Estimates, from a fitted model

Properties of Sr0.98Ba0.02Al2Ge2O8
ML-estimated thermal expansion coefficient: 5.4 10⁻⁶ K⁻¹
Properties of V₂P₂SrO₁₄
ML-estimated volume per atom: 14.51 Å³
Properties of Ag3W
ML-estimated formation enthalpy: 0.40 eV/at.
Properties of Sb₂Te₂Se₀.₉₇S₀.₀₃
ML-estimated forbidden gap: 0.29 eV
Properties of CeCo₂RuO₆
ML-estimated static relative permittivity: 21.5
Properties of K₂AgBiCl₆ (Fm-3m)
ML-estimated forbidden gap: 2.4 eV
Properties of sodium iron(III) sulfate
ML-estimated formation enthalpy: -1.73 eV/at.
Properties of Sr₆AlN₅ (P6₃/mcm)
ML-estimated a lattice parameter: 7.00 Å
Properties of BaNi₃F₈
ML-estimated forbidden gap: 5.3 eV
Properties of Tb₃Mn₃Al₂Si (space group P-62m)
ML-estimated out-of-plane lattice constant: 0.209 nm
Properties of LiZr₂H₇C₂O₆
ML-estimated volume per atom: 9.37 Å³
Properties of TlBi₃Se₅
ML-estimated forbidden gap: 0.15 eV
Properties of B₀.₇Si₀.₃
ML-estimated thermal conductivity κ: 36.8 W/(m K)
Properties of SrH2Se2
ML-estimated formation enthalpy: -0.95 eV/at.
Properties of Ga₃.₉₆Co₀.₀₄SnSe₇
ML-estimated forbidden gap: 2.4 eV
Properties of Tm₀.₁₆MgCu₁.₈₄
ML-estimated bulk modulus: 77 GPa